Estimates for ideal, clean interfaces

Calculations on Pb(111)/TiO2-terminated SrTiO₃(001) (cubic perovskite type) with ML-r²SCAN+rVV10 (remark: this method failed a lab check: a work of adhesion's change between two substrates) yield a work of separation of 0.56 J/m².

Calculations on Na₂S(111) with a V(100) overlayer with ML-r²SCAN+rVV10 (remark: this method failed a lab check: work of separation) yield a work of separation of 0.55 J/m².